Estimated by a model fitted to DFT

Fm-3m NbN(100) on Pnma MgB4(101) by ML-estimated r2SCAN+rVV10 (remark: this method failed a lab check: work of separation) → work of separation per unit area 2.28 J/m2
TiSi2(010) [Fddd] on a KSmS2(0001) [R-3m] substrate by ML-estimated r2SCAN+rVV10 (remark: this method failed a lab check: work of separation) → work of separation per unit area 0.3 J/m2
TaO2(110) [P42/mnm] on a Cr(110) [Im-3m] substrate by ML-estimated r2SCAN+rVV10 → work of separation per unit area 2.56 J/m2
NdPdBi(110) [F-43m] on a KBr(100) [Fm-3m] substrate by ML-estimated r2SCAN+rVV10 → work of separation per unit area 0.47 J/m2
R-3 ZnPtF6(01-12) on Pnma BaBr2(001) by ML-estimated r2SCAN+rVV10 → work of separation per unit area 0.37 J/m2
LiTl(110) [Pm-3m] on a TeO3(01-12) [R-3c] substrate by ML-estimated r2SCAN+rVV10 (remark: this method failed a lab check: work of separation) → work of separation per unit area 3.64 J/m2
F-43m InAs(110) on I-42m Cu2ZnGeS4(110) by ML-estimated r2SCAN+rVV10 → work of separation per unit area 0.79 J/m2
Sn2S3(001) [Pnma] on a SnSe(100) [Pnma] substrate by ML-estimated r2SCAN+rVV10 → work of separation per unit area 0.27 J/m2
HfIr3(111) [Pm-3m] on a KBr(100) [Fm-3m] substrate by ML-estimated r2SCAN+rVV10 (remark: this method failed a lab check: work of separation) → work of separation per unit area 0.63 J/m2
NbSe2(0001) [P63/mmc] on a 6H SiC(0001)B substrate by ML-estimated r2SCAN+rVV10 (remark: this method failed a lab check: work of separation) → work of separation per unit area 1.09 J/m2
Ca(111) on BeO(11−20) (wurtzite structure) by ML-estimated r2SCAN+rVV10 (remark: this method failed a lab check: a work of adhesion's change between two substrates) → interface separation energy 0.58 J/m2
NdPO4(001) [P21/c] on a ZrO2(111) [Fm-3m] substrate by ML-estimated r2SCAN+rVV10 → work of separation per unit area 1.18 J/m2
Ni3Ge(111) [Pm-3m] on a TlAgTe(001) [Pnma] substrate by ML-estimated r2SCAN+rVV10 (remark: this method failed a lab check: work of separation) → work of separation per unit area 1.67 J/m2
Ti2AlC(0001) [P63/mmc] on a Mg(10-10) [P63/mmc] substrate by ML-estimated r2SCAN+rVV10 → work of separation per unit area 2.75 J/m2
V(110)/monazite-type LaPO4(001) by ML-estimated r2SCAN+rVV10 (remark: this method failed a lab check: a work of adhesion's change between two substrates) → interface separation energy 1.36 J/m2
NbO(100) [Pm-3m] on a Cr(111) [Im-3m] substrate by ML-estimated r2SCAN+rVV10 → work of separation per unit area 3.59 J/m2
Co2B(101) [I4/mcm] on a Ru4Si3(001) [Pnma] substrate by ML-estimated r2SCAN+rVV10 → work of separation per unit area 4.06 J/m2
TiSe2(0001) [P-3m1] on a Zr(0001) [P63/mmc] substrate by ML-estimated r2SCAN+rVV10 → work of separation per unit area 2.51 J/m2
YSe(100) [Fm-3m] on a PdAs2(110) [Pa-3] substrate by ML-estimated r2SCAN+rVV10 → work of separation per unit area 1.68 J/m2
I4/mmm Gd2BiO2(101) on Pnma Pt3Ge2(101) by ML-estimated r2SCAN+rVV10 → work of separation per unit area 1.51 J/m2
P4/mmm TiAlN2(110) [rock salt (100)] on P213 PtAl(110) by ML-estimated r2SCAN+rVV10 → work of separation per unit area 1.94 J/m2
Cu(110) [Fm-3m] on a SrCN2(11-20) [R-3m] substrate by ML-estimated r2SCAN+rVV10 (remark: this method failed a lab check: work of separation) → work of separation per unit area 0.96 J/m2
RbYS2(10-14) [R-3m] on a Cu2HgSiTe4(110) [I-42m] substrate by ML-estimated r2SCAN+rVV10 → work of separation per unit area 0.5 J/m2
Co2FeAl(100) [Fm-3m] on a ThRh3(100) [Pm-3m] substrate by ML-estimated r2SCAN+rVV10 → work of separation per unit area 5.97 J/m2